Hg$_{4}$AlTaO$_{8}$ (space group #65) by ML-r2SCAN → SOC-corrected cohesive energy 4.0 eV/atom
Ag$_{2}$Au$_{3}$Zn$_{7}$ (space group #10) by ML-r2SCAN → absorption cross section per unit volume of a small sphere in water from 400 to 700 nm 13 μm²/μm³
CaZnSbH (space group #156) by ML-r2SCAN → hole effective mass along c 1.2 m₀
CdIn$_{4}$P$_{4}$S (space group #160) by ML-r2SCAN+rVV10 and r2SCAN → largest shear component of the piezoelectric strain tensor 1.5 pC/N
La$_{12}$Ni$_{6}$P (space group #204), neutral $\mathrm{V_{Ni}}$, Ni-rich by ML-r2SCAN → change in net magnetisation 0.0 μ_B
Rb$_{3}$AuO (110) (Pm$\bar{3}$m)/Al$_{2}$O$_{3}$ (0001) (R$\bar{3}$c) by ML-r2SCAN+rVV10 → shortest interfacial contact distance 1.8 Å
ZnScGaO$_{4}$ (space group #10), $\mathrm{Ge_{i}}$ by ML-r2SCAN, against HSE06's band edges → energy separation between the deepest defect level and the nearest band edge 1.3 eV
V3OBr4Cl3 (space group Cm) by ML-r2SCAN+U+rVV10 shifted to the HSE06 gap → lowest photon energy with direct absorption coefficient α$_{dir}$ ≥ 10 μm⁻¹ 2.6 eV
RaBa$_{11}$Te$_{4}$O$_{24}$ (space group #88) by ML-r2SCAN+rVV10 → average volume per atom 17 Å³/atom
TlBr3 (space group P-31m), interstitial Cu, in the growth that favours it most by ML-r2SCAN+rVV10 with HSE06 band edges (remark: further charges may be stable) → formation energy E$_{f}$ of the defect with charge +1 for a Fermi level at the top of the valence band -1.0 eV
InTiF$_{7}$ (space group #4), T/K = 300 by ML-r2SCAN → lattice thermal diffusivity α$_{L}$ 0.7 mm²/s
SrSc2Se4 (space group Pnma) by ML-r2SCAN+rVV10 shifted to the HSE06 gap → lowest photon energy with direct absorption coefficient α$_{dir}$ ≥ 10 μm⁻¹ 3.0 eV